Surrogate-model predictions for known or invented materials

crystal, space group, theory, remark, result
Pt₃InSn₅, "C2/m, monoclinic", ML-DFT-r2SCAN, -, intraband plasma frequency 4.45 eV
CuAu(101) bonded to Y₂Si₂O₇(111), -, ML-r2SCAN+rVV10 with HSE06 band edges, -, Schottky barrier height for electrons 2.89 eV
Pt(111) bonded to LaAlO₃(101̄0), -, ML-r2SCAN+rVV10 with HSE06 band edges, -, Schottky barrier height for electrons 2.81 eV
ML α-In₂Se₃ (octahedral In down)/TiC(100) interface, -, ML-r2SCAN+rVV10, -, unrelaxed W_sep 0.57 J/m2
amorphous Si53Ca23Mg24 oxynitride with 40% N, -, ML-DFT-r2SCAN, a learned potential made the glass, static relative permittivity 9.8
Cu₄AlGe, "F4̄3m, cubic", ML-DFT-r2SCAN, -, intraband plasma frequency 6.65 eV
bilayer NbPdTe5, -, ML-r2SCAN+rVV10, this method failed a lab check, ideal work of separation 0.357 J/m2
(011) Ni₃PdN surface, "Imma, orthorhombic", ML-DFT-r2SCAN, -, surface formation energy 1.85 J/m2